# Estimates from a network trained on simulations for known or invented materials (not first-principles results)

Within ML-HSE06+SOC, the GaSb/Al0.1875Ga0.8125As0.125Sb0.875 heterojunction, pseudomorphic on InAs(110) (remark: this method failed a lab check) is found to have a valence band offset ΔEv (positive if lower in Al0.1875Ga0.8125As0.125Sb0.875) of 0.15 eV.

The (0 4 1) face of CsGd2AgSe4 [Cmcm] (from the bulk band edges) was studied in ML-r2SCAN, where its ionization potential equals 4.57 eV.

Within ML-HSE06+SOC, the In0.5Ga0.5As0.25P0.75/AlP heterojunction, pseudomorphic on Ge(110) (remark: this method failed a lab check) is found to have a conduction band offset ΔEc (positive if lower in In0.5Ga0.5As0.25P0.75) of -0.22 eV.

Within ML-r²SCAN+U, HfVGe2O7 [Cmcm] is found to have a hole eff. mass of 18.4 m_e.